Surrogate-model predictions for possibly hypothetical materials (not calculations)

- rhombohedral RbTmS$_{2}$(10$\bar{1}$4)/γ-Sr$_{2}$GeSe$_{4}$(010) stack: ML-r²SCAN+rVV10 (remark: this method failed a lab check) work of separation 0.58 J/m²
- fcc Pb(100)/rhombohedral LiTaO$_{3}$(11$\bar{2}$0) stack: ML-r²SCAN+rVV10 (remark: this method failed a lab check) work of separation 0.42 J/m²
- cubic Laves phase ZrW$_{2}$(111)/trigonal Ge$_{2}$As$_{2}$Te$_{5}$(0001) stack: ML-r²SCAN+rVV10 (remark: this method failed a lab check) work of separation 3.04 J/m²
- bcc Mo(110)/rhombohedral Y$_{2}$C(10$\bar{1}$4) stack, fit 3: ML-r²SCAN+rVV10 (remark: this method failed a lab check) work of separation 2.86 J/m²
- P21/c GeS2(001) on F-43m SiGe(110): ML-r²SCAN+rVV10 (remark: this method failed a lab check) work of separation 0.54 J/m²
- tetragonal WO$_{3}$(001)/fcc Co(100) stack: ML-r²SCAN+rVV10 (remark: this method failed a lab check) work of separation 1.31 J/m²
- orthorhombic FeAl$_{3}$Si$_{2}$(001)/rock-salt KH(100) stack: ML-r²SCAN+rVV10 (remark: this method failed a lab check) work of separation 1.06 J/m²
- cubic MgS(100)/tetragonal AgAlSe$_{2}$(110) stack: ML-r²SCAN+rVV10 (remark: this method failed a lab check) work of separation 0.48 J/m²
- tetragonal Nb$_{5}$Se$_{4}$(100)/monoclinic Pt$_{6}$Si$_{5}$(001) stack, fit 2: ML-r²SCAN+rVV10 (remark: this method failed a lab check) work of separation 1.33 J/m²
- Fm-3m Rb2TeCl6(100) on Pnma Sr2Si(010): ML-r²SCAN+rVV10 (remark: this method failed a lab check) work of separation 0.67 J/m²
- tetragonal Ti$_{5}$Se$_{4}$(110)/cubic GaP(100) stack: ML-r²SCAN+rVV10 (remark: this method failed a lab check) work of separation 1.01 J/m²
- cubic SrPd$_{2}$(111)/trigonal HfSe$_{2}$(0001) stack: ML-r²SCAN+rVV10 (remark: this method failed a lab check) work of separation 1.23 J/m²
- rock-salt LiF(100)/cubic PbTiO$_{3}$(100) stack: ML-r²SCAN+rVV10 (remark: this method failed a lab check) work of separation 0.95 J/m²
- P-6m2 WN(0001) on P21/c La2Si2O7(001): ML-r²SCAN+rVV10 (remark: this method failed a lab check) work of separation 1.84 J/m²
- tetragonal Pr₂O₂Te(101) on tetragonal Cu₂ZnGeS₄(110): ML-r²SCAN+rVV10 (remark: this method failed a lab check) work of separation 0.72 J/m²
- hexagonal SrIn$_{2}$P$_{2}$(10$\bar{1}$0)/rhombohedral MoS$_{2}$(0001) stack: ML-r²SCAN+rVV10 (remark: this method failed a lab check) work of separation 0.39 J/m²
- β-W(110)/orthorhombic YAlO$_{3}$(001) stack: ML-r²SCAN+rVV10 (remark: this method failed a lab check) work of separation 2.47 J/m²
- tetragonal WSi$_{2}$(001)/hexagonal MoTe$_{2}$(0001) stack: ML-r²SCAN+rVV10 (remark: this method failed a lab check) work of separation 0.66 J/m²
- hexagonal ZrB$_{2}$(11$\bar{2}$0)/hexagonal MoS$_{2}$(0001) stack: ML-r²SCAN+rVV10 (remark: this method failed a lab check) work of separation 1.08 J/m²
- tetragonal GeO$_{2}$(110)/hcp Tl(0001) stack: ML-r²SCAN+rVV10 (remark: this method failed a lab check) work of separation 1.04 J/m²
- InSe(0001) (P6$_{3}$/mmc)/cubic TaN(100) stack: ML-r²SCAN+rVV10 (remark: this method failed a lab check) work of separation 0.80 J/m²
- cubic BaZrO$_{3}$(110)/orthorhombic RuB$_{2}$(100) stack: ML-r²SCAN+rVV10 (remark: this method failed a lab check) work of separation 1.96 J/m²
- hexagonal TiB$_{2}$(0001)/trigonal HfS$_{2}$(0001) stack: ML-r²SCAN+rVV10 (remark: this method failed a lab check) work of separation 2.44 J/m²
- α-Pt$_{2}$Si(101)/fcc Cu(111) stack, fit 2: ML-r²SCAN+rVV10 (remark: this method failed a lab check) work of separation 2.84 J/m²
- orthorhombic Nb$_{2}$B$_{3}$(010)/TiO$_{2}$(110) (P4$_{2}$/mnm) stack: ML-r²SCAN+rVV10 (remark: this method failed a lab check) work of separation 2.32 J/m²
- Fm-3m Pt(100) on P4/nmm BaHCl(001): ML-r²SCAN+rVV10 (remark: this method failed a lab check) work of separation 0.88 J/m²
- β-K$_{2}$SO$_{4}$(001)/trigonal SiO$_{2}$(10$\bar{1}$0) stack, fit 2: ML-r²SCAN+rVV10 (remark: this method failed a lab check) work of separation 1.32 J/m²
- orthorhombic Cu$_{2}$SnS$_{3}$(010)/tetragonal Cu$_{2}$CdSnS$_{4}$(001) stack: ML-r²SCAN+rVV10 (remark: this method failed a lab check) work of separation 0.61 J/m²
- orthorhombic TiSi(001)/monoclinic HfO$_{2}$(10$\bar{1}$) stack: ML-r²SCAN+rVV10 (remark: this method failed a lab check) work of separation 1.61 J/m²
- tetragonal Ba$_{2}$OTe(001)/cubic SrTiO$_{3}$(100) stack: ML-r²SCAN+rVV10 (remark: this method failed a lab check) work of separation 0.68 J/m²
- tetragonal CdZnTe$_{2}$(100) [zincblende (110)]/trigonal SrSb$_{2}$O$_{6}$(10$\bar{1}$2) stack: ML-r²SCAN+rVV10 (remark: this method failed a lab check) work of separation 0.61 J/m²
- cubic Fe(110)/foordite SnNb$_{2}$O$_{6}$(001) stack: ML-r²SCAN+rVV10 (remark: this method failed a lab check) work of separation 1.80 J/m²